Surrogate-model predictions

ML-predicted r2SCAN+rVV10 predicts that Pm-3m CuAu3(100) on I4/mmm MoSi2(110) has an interface separation energy of 3.15 J/m².
ML-predicted r2SCAN+rVV10 predicts that tetragonal MoO₂(100)/cubic YZn(110) has an interface separation energy of 2.96 J/m².
ML-predicted r2SCAN+rVV10 gives Pm-3n V3Sn(110) on Pm-3m LiTl(110) an interface separation energy of 2.48 J/m².
ML-predicted r2SCAN+rVV10 predicts that Cmc21 Sr2Nb2O7(010) on Pnma Nd2S3(101) has an interface separation energy of 0.81 J/m².